Learned estimates of DFT results

ML-r2SCAN with HSE06's shift run on amorphous Sb67Ta33 oxide (remark: a learned potential made the glass; this method failed a lab check) finished: predicted optical band gap Eg from the Tauc plot = 3.77 eV
ML-r2SCAN run on O4RuTa in Pmn2_1 finished: formation energy from the elements = -2.19 eV per atom
ML-r2SCAN run on Na2ZnGeS4 in Pc, Zn and S on each other's sites, charge: 0 finished: defect formation energy E_form of a closely spaced antisite pair = 4.40 eV
ML-r2SCAN+rVV10 with HSE06 band edges run on Im-3m Ta(100) on Fm-3m SrO(100) (remark: this method failed a lab check) finished: electron Schottky barrier = 0.30 eV
ML-r2SCAN run on CuMg2Pd in P4/mmm finished: bulk modulus B0 = 89 GPa
ML-r2SCAN+U run on FeMgO5Sb in Pbam (remark: without LO-TO splitting) finished: highest phonon wavenumber at q = 0 (without LO–TO splitting) = 796 cm^-1
ML-r2SCAN run on HoTe2O5Cl in P-1 finished: static εr = 17.2
ML-r2SCAN+rVV10 run on Si22H4F8O2 in P-1 finished: hole effective mass = 0.75 m₀
ML-r2SCAN run on BaNiZn4 in Immm finished: formation energy from the elements = -0.16 eV per atom
ML-r2SCAN+D3 run on a-As58Ge37Si5 (remark: a learned potential made the glass) finished: predicted E_gap (excl. tail states) = 1.35 eV
ML-r2SCAN+rVV10 run on NO9PV2Zn in P-1 finished: bulk modulus B0 = 89 GPa
ML-r2SCAN run on Co4NiPd3Sc2 in P-3m1 finished: formation energy from the elements = -0.31 eV per atom
ML-r2SCAN run on Al4La3Pt2 in C2/m finished: bulk modulus B0 = 76 GPa
ML-r2SCAN+rVV10 run on film of chromium (110) on spinel-type zinc aluminate (001) (remark: this method failed a lab check) finished: ideal work of separation = 1.41 J m⁻²
ML-r2SCAN with HSE06 band edges run on ordered CdSe0.75S0.25 in R3m, F_S, in the growth regime where the defect forms most readily (remark: further charges may be stable) finished: formation energy for EF in the middle of the band gap = 0.56 eV
ML-r2SCAN+rVV10 run on Ca2Ga2Pt3S7Se4 in P-3m1 finished: modulus of elasticity in shear = 22.1 GPa